# Output of a DFT surrogate for materials that may not exist (not first-principles results)

ML-DFT-r2SCAN run on Li8PtO6 (R-3) finished: density-of-states mass of conduction electrons = 9.4 mₑ